Neither calculated nor measured, every value below is a machine-learned model's estimate of what the named method would find. Some random noise has been added.

Turning to N substituting for Si at the Si(110) face beneath a layer of V3Si (remark: an idealized interface), the ML-r²SCAN segregation energy (minimum dopant energy over interface sites minus its energy within the semiconductor) amounts to about -1.5 eV.
For reference, the ML-r²SCAN segregation energy (final minus initial energy as the dopant leaves the semiconductor interior for the best interface site) for an extra Na atom between lattice sites at the plane of contact between TiCu2Al (relaxed from COD 1541231) and Si(110) (remark: an idealized interface) is -2.2 eV.
For one Cl atom in an interstitial position at the interface of Si(111) with an overlayer of Zr2Si (remark: an idealized interface), the energy of segregation (dopant at the optimal interface site minus dopant in the semiconductor) at the ML-r²SCAN level of theory is -2.8 eV.
Going by ML-r²SCAN, the segregation energy per dopant atom for interstitial Cl at the buried interface of PdSi-covered Si(110) (remark: an idealized interface) should be -2.8 eV.
Checked the ML-r²SCAN interface segregation energy for an interstitial W atom at the V4As3 (relaxed from COD 1527137)/Si(111) interface (remark: an idealized interface) and got -2.18 eV.
For reference, the ML-r²SCAN dopant segregation energy (best interface site relative to the semiconductor interior, negative if the interface is preferred) for the Pb/Si(100) heterointerface hosting an extra Mn atom between lattice sites (remark: an idealized interface) is -1.0 eV.
Estimated interface segregation energy (lowest-energy interface site minus semiconductor bulk site) for the B_i defect at the Si(110) face beneath a layer of HfRh3 (relaxed from COD 1537856) (remark: an idealized interface) (ML-r²SCAN): about -4.1 eV.
The ML-r²SCAN data give the segregation energy (minimum dopant energy over interface sites minus its energy within the semiconductor) for the Mn interstitial at the interface of Ir2Si (Co2Si type) on Ge(111) (remark: an idealized interface) as about -2.6 eV.
According to ML-r²SCAN, the bulk-to-interface segregation energy for an interstitial O atom at the interface of Si(110) with an overlayer of Ti (remark: an idealized interface) equals -1.3 eV.
